Neural-network predictions for materials that may not exist (not calculations).

We ran ML-r²SCAN with HSE06 band edges on N incorporated on the S sublattice in PtS (platinous sulfide) in P4_2/m (at the chemical potential limit most favorable to the defect) (remark: further charges may be stable) and found that its ΔE_f(q = 0) with the Fermi energy at the VBM is 3.75 eV.